Machine-learning estimates, not calculations

compound, symmetry, case, theory, migration barrier [eV]
β-silicon nitride, -, "hafnium hopping between interstitial positions, net charge +4", estimated HSE06, 0.74
Co, P63/mmc, "O migration by the vacancy mechanism, hcp, on Co's site, paired with a vacancy of Co", estimated r2SCAN, 0.81
zinc-blende indium(III) phosphide, -, "hydrogen hopping between interstitial positions, singly negative", surrogate r2SCAN, 1.09
tetragonal strontium titanium oxide, -, "aluminum hopping between interstitial positions, singly positive", estimated r2SCAN, 1.25
GaN, P63mc, "Zr migration by the interstitial mechanism, wurtzite, charge +4", ML-r2SCAN, 1.64
monoclinic hafnium dioxide, -, "iron hopping between interstitial positions, doubly positive", estimated r2SCAN, 3.45
θ-aluminium oxide, -, "silver hopping between interstitial positions, doubly positive", estimated r2SCAN, 0.53
zinc-blende ZnSe, -, "tantalum hopping between interstitial positions, doubly positive", estimated r2SCAN, 1.32
α-quartz germanium oxide, -, "nitrogen hopping between interstitial positions, net charge 0", surrogate HSE06, 1.49
4H-silicon carbide, -, "silicon-vacancy-assisted migration of silicon-site arsenic, singly negative", ML-HSE06, 4.19
wurtzite aluminum nitride, -, "aluminum-vacancy-assisted migration of aluminum-site antimony, singly negative", ML-r2SCAN, 2.79
zinc-blende boron nitride, -, "cobalt hopping between interstitial positions, triply positive", ML-estimated r2SCAN, 3.16
In2O3, Ia-3, "I migration by the interstitial mechanism, bixbyite, charge -1", ML-r2SCAN, 1.6
zinc-blende gallium antimonide, -, "cobalt hopping between interstitial positions, triply positive", estimated HSE06, 0.79
YOF, R-3m, "Bi migration by the interstitial mechanism, rhombohedral, charge +1", ML-predicted r2SCAN, 1.62
rutile stannic oxide, -, "germanium hopping between interstitial positions, net charge +4", estimated HSE06, 0.52